Predictions of a model fitted to DFT for known or invented materials.

compound	space group	theory	conduction spin splitting [meV]
K2O	R-3m	ML-r2SCAN + spin-orbit coupling	0.0
Al$_2$Br$_8$RbTl	R$\bar{3}$, no. 148	ML-r2SCAN + spin-orbit coupling	0.0